# Output of a DFT surrogate for possibly hypothetical materials (not simulated directly)

[ML-r2SCAN+rVV10] B3SiS6 (010) (space group Cmc2_1): γ_surf = 0.16 J m⁻²
[ML-r2SCAN+rVV10] tetragonal Mo5Si3(110)/hexagonal Si3N4(0001) stack (remark: this method failed a lab check): W_sep = 3.33 J m⁻²